# Values estimated by a neural network for materials that may not exist

formula & symmetry & method & electronic dipole polarizability [Å³ per formula unit] \\
\hline
trigonal Ge$_{3}$TeO$_{2}$ & P3m1 & ML-r²SCAN and r²SCAN+rVV10 & 19.5 \\
Ti3TaVO11 & P21/m & ML-DFT-HSE06 & 27.9 \\
monoclinic CuBaSiSe$_{3}$ & Cm & ML-DFT-r2SCAN & 26.3 \\
orthorhombic BaYCsTe$_{2}$O & Cmcm & ML-r²SCAN and r²SCAN+rVV10 & 27.3 \\
LuOF & R-3m & ML-DFT-HSE06 & 3.77 \\
orthorhombic C$_{4}$H$_{6}$ScO$_{5}$ & Pmn2$_{1}$ & ML-DFT-HSE06 & 13.8 \\
orthorhombic RbBr$_{2}$ & Pnna & ML-DFT-HSE06 & 12.8 \\
tetragonal Ba$_{4}$Ga$_{2}$Te$_{2}$S$_{5}$ & P4/mbm & ML-DFT-HSE06 & 52.7 \\
NaFe2B2Se2O10 & P4/mnc & ML-r²SCAN+U and HSE06 & 23.2 \\
orthorhombic CH$_{5}$FO$_{4}$PSc & P2$_{1}$2$_{1}$2$_{1}$ & ML-r²SCAN and r²SCAN+rVV10 & 10.6 \\
rhombohedral Ca$_{3}$YIrO$_{6}$ & R$\bar{3}$c & ML-DFT-HSE06 & 17.1 \\
monoclinic GaTaMoS$_{6}$ & Pc & ML-r²SCAN+U and HSE06 & 31.9 \\
monoclinic Cs$_{2}$CaP$_{2}$S$_{6}$ & P2$_{1}$/c & ML-r²SCAN and r²SCAN+rVV10 & 39.1 \\
triclinic Gd$_{3}$Y$_{5}$O$_{12}$ & P1 & ML-r²SCAN and HSE06 & 34.2 \\
tetragonal Co$_{5}$In$_{5}$RbKS$_{16}$ & I$\bar{4}$, #82 & ML-DFT-HSE06 & 85 \\
rhombohedral KSmS$_{2}$ & R$\bar{3}$m & ML-r²SCAN and r²SCAN+rVV10 & 13.8 \\
triclinic YTiNbSe$_{6}$ & P1 & ML-DFT-r2SCAN & 43.0 \\
double perovskite Rb$_{2}$NaInF$_{6}$ & - & ML-DFT-HSE06 & 9.9 \\
MgAl2C2 & Cmce & ML-DFT-r2SCAN & 9.6 \\
triclinic Cu$_{3}$V$_{2}$Se$_{8}$ & P$\bar{1}$ & ML-r²SCAN and HSE06 & 54.8 \\
triclinic HfAl$_{2}$Zn$_{6}$Se$_{4}$S$_{7}$ & P$\bar{1}$ & ML-DFT-r2SCAN & 57.9 \\
orthorhombic Lu$_{2}$TiPbO$_{7}$ & Imma & ML-DFT-HSE06 & 17.9 \\
orthorhombic Lu$_{3}$RhO$_{7}$ & C222$_{1}$ & ML-r²SCAN and HSE06 & 19.6 \\
MgSn(BrO4)2 & P21/m & ML-r²SCAN+U and HSE06 & 16.2 \\
tetragonal ZnInAlS$_{4}$ & I$\bar{4}$ & ML-r²SCAN and r²SCAN+rVV10 & 21.6 \\
rhombohedral SrCa$_{2}$Ga$_{18}$O$_{30}$ & R$\bar{3}$ & ML-DFT-HSE06 & 51.1 \\
tetragonal K$_{3}$Re$_{2}$O$_{8}$ & I$\bar{4}$2d & ML-DFT-r2SCAN & 20.7 \\
triclinic LiPbV$_{3}$O$_{9}$ & P$\bar{1}$ & ML-DFT-r2SCAN & 24.2 \\
hexagonal Ga$_{3}$BC$_{3}$ & P6$_{3}$/mmc & ML-DFT-HSE06 & 12.9 \\
orthorhombic Cs$_{2}$LiPSe$_{3}$S & Cmc2$_{1}$ & ML-DFT-HSE06 & 28.7 \\
monoclinic LaTa$_{3}$N$_{6}$ & P2$_{1}$/m & ML-DFT-HSE06 & 21.9 \\
Ca(AuF6)(VF4) & Amm2 & ML-DFT-HSE06 & 14.5 \\